These calculated values have been blurred a little, so none is exact

formula	symmetry	system	functional	remark	result
HfO2	Pca21	V_Hf-V_O pair	approximate HSE06	-	distance of the -2/-3 level below the conduction band 0.79 eV
4H-SiC	-	N(Si) diffusing via V(Si) in the +1 charge state	approximate HSE06	In r2SCAN a form with the empty site further from the guest, or the host further rearranged, lies up to 0.9 eV below the lowest compact form; In r2SCAN the search met a form with two or more host atoms on other elements' sites, 7.3 eV under the path's top; The program warned of excitonic_instability at the lowest form or on the highest hop, so an electronic state may not be the lowest; At the highest saddle the closed shell isn't the lowest electronic state	kinetic barrier to long-range diffusion (within the (0 0 1) plane) 7.78 eV